Task: estimate the ML-r2SCAN meta-GGA result for the Cr6Lu5Pb3Zr3 (10-13) surface (P3m1).
Answer: surface energy σ 1.41 J m⁻²

Q: What does ML-r²SCAN+rVV10 give for the BaSb2Zn2 (001) surface (I4/mmm)?
A: The work function φ is 1.88 eV.